Estimated by a model fitted to DFT

| crystal | system | functional | remark | (4-/8-) charge transition level above the VBM [eV] |
|---|---|---|---|---|
| m-hafnium oxide | (V$_\text{Hf}$–V$_\text{Hf}$) defect complex | estimated hybrid DFT (HSE06) | shallow levels aren't counted | 2.86 |